# Neural-network predictions

ML-DFT-r2SCAN run on orthorhombic Rb₂MgH₄ in #62 (remark: without LO-TO splitting) finished: ω_max(Γ) = 1403 1/cm
ML-HSEsol run on Cu4SiP8 in I41/a (remark: without LO-TO splitting) finished: ω_max(Γ) = 534 1/cm
ML-DFT-r2SCAN run on orthorhombic Ag₃Hf₂H₁₄ in #21 (remark: without LO-TO splitting) finished: ω_max(Γ) = 2081 1/cm
ML-DFT-r2SCAN run on tetragonal ZrRu₂O₆ in #136 (remark: without LO-TO splitting) finished: ω_max(Γ) = 751 1/cm
ML-r2SCAN+U+rVV10 run on monoclinic C₆H₁₂CoO₁₄S₂ in #4 (remark: without LO-TO splitting) finished: ω_max(Γ) = 3608 1/cm
ML-DFT-r2SCAN run on monoclinic Mg₂ZnO₃ in #9 (remark: without LO-TO splitting) finished: ω_max(Γ) = 570 1/cm
ML-DFT-r2SCAN run on monoclinic SnIrTe in #14 (remark: without LO-TO splitting) finished: ω_max(Γ) = 231 1/cm
ML-DFT-HSE06 run on monoclinic RhTaO₄ in #3 (remark: without LO-TO splitting) finished: ω_max(Γ) = 835 1/cm
ML-r2SCAN+rVV10 run on monoclinic In₂GaAlAs₄ in #7 (remark: without LO-TO splitting) finished: ω_max(Γ) = 343 1/cm
ML-DFT-r2SCAN run on rhombohedral In₇Te₁₀ in #155 (remark: without LO-TO splitting) finished: ω_max(Γ) = 197 1/cm
ML-DFT-r2SCAN run on orthorhombic NbBiF₈ in #43 (remark: without LO-TO splitting) finished: ω_max(Γ) = 702 1/cm
ML-DFT-r2SCAN run on Sr2SeS in P21/m (remark: without LO-TO splitting) finished: ω_max(Γ) = 220 1/cm
ML-r2SCAN+rVV10 run on hexagonal RbCuCl₃ (rubidium copper trichloride) in #178 (remark: without LO-TO splitting) finished: ω_max(Γ) = 305 1/cm
ML-r2SCAN+rVV10 run on orthorhombic Hf(NH₂)₂Br₂ in #31 (remark: without LO-TO splitting) finished: ω_max(Γ) = 3724 1/cm
ML-DFT-r2SCAN run on trigonal RbIn₂BiMo₃O₁₄ in #147 (remark: without LO-TO splitting) finished: ω_max(Γ) = 964 1/cm
ML-DFT-r2SCAN run on cubic Am₆V₃SeS₂ in #223 (remark: without LO-TO splitting) finished: ω_max(Γ) = 275 1/cm
ML-DFT-r2SCAN run on triclinic Li₂ZnCdB₆S₁₂ in #1 (remark: without LO-TO splitting) finished: ω_max(Γ) = 762 1/cm
ML-r2SCAN+rVV10 run on orthorhombic Ca₂GeO₄ (calcium orthogermanate) in #70 (remark: without LO-TO splitting) finished: ω_max(Γ) = 775 1/cm
ML-PBEsol+U run on tetragonal PbMg₃₁Zn₈O₄₀ in #87 (remark: without LO-TO splitting) finished: ω_max(Γ) = 612 1/cm
ML-DFT-r2SCAN run on orthorhombic CaAg₂ in #63 (remark: without LO-TO splitting) finished: ω_max(Γ) = 184 1/cm
ML-r2SCAN+rVV10 run on Bi2Pd3S6 in P2/m (remark: without LO-TO splitting) finished: ω_max(Γ) = 363 1/cm
ML-r2SCANh run on Zr2Mn3Ge2Pb3O20 in C2/m (remark: without LO-TO splitting) finished: ω_max(Γ) = 799 1/cm
ML-r2SCAN+U run on cubic CdSeO₄ (cadmium selenate) in #216 (remark: without LO-TO splitting) finished: ω_max(Γ) = 929 1/cm
ML-r2SCAN+U run on tetragonal Ag₃NiNbO₅ in #99 (remark: without LO-TO splitting) finished: ω_max(Γ) = 753 1/cm